Estimated by a model fitted to DFT

HfO2 in Pca21, substitutional Li on the Hf sublattice beside Be substituting for Hf; ML-estimated HSE06 (remark: shallow levels aren't counted); thermodynamic 0/-1 level above the valence band 1.14 eV
hexagonal La2O3 in P-3m1, Ca on La's site next to a vacancy of O; ML-predicted HSE06 (remark: shallow levels aren't counted); thermodynamic -1/-3 level above the valence band 5.18 eV